Neural-network predictions for known or invented materials (not first-principles results)

ML-r2SCAN predicts that a-SiO2/a-HfO2 (oxide layer: 75% W + 25% Ca) (remark: a learned potential made the glass; this method failed a lab check; the HfO2 is largely crystalline) has a threshold-voltage change (ΔVTH) of -0.37 V.
ML-r2SCAN+rVV10 predicts that C4H6N2OS (R32) has an effective mass of holes of 6 mₑ.
ML-r2SCAN predicts that Sn2AsP (Amm2) has a modulus of rigidity of 35 GPa.
ML-r2SCAN+rVV10 with HSE06 band edges gives Pca21 CoAsS(120) on P-43m Cu3VSe4(100) a valence-band edge of the film above that of the substrate of -0.3 eV.
ML-r2SCAN predicts that Y3CrS6 (Imm2) has a modulus of rigidity of 40 GPa.
ML-r2SCAN+D3 gives amorphous Ge18S82 (remark: a learned potential made the glass) a predicted E_gap (excl. tail states) of 2.5 eV.
ML-HSE06 predicts that InSnMo2Se8 (Pmm2) has a predicted band-gap energy of 0.0 eV.
ML-r2SCAN with HSE06 band edges predicts that an Er5Si3/Si (110) stack (remark: this method failed a lab check; 4f levels left out) has a ΦBn of 0.4 eV.
ML-HSE06 on a learned potential's paths gives interstitial Br (Br_{i}) diffusion in tin(II) bromide (SnBr2) (Pnma) (ion charge: -1, path: the easiest) a migration energy of 0.1 eV.
ML-r2SCAN predicts that largely disordered Tl3Ta/amorphous HfSiO4, with 2 O/nm² at the interface (remark: a learned potential made the glass; this method failed a lab check) has an EWF of 4.4 eV.
ML-r2SCAN+rVV10 predicts that amorphous Y36Ti35La23Si6 oxide (remark: a learned potential made the glass) has an elastic modulus (E) of 103 GPa.
ML-r2SCAN+rVV10 predicts that amorphous 47HfO2-40ZnO-13CaO (mol%) (remark: a learned potential made the glass) has an elastic modulus (E) of 114 GPa.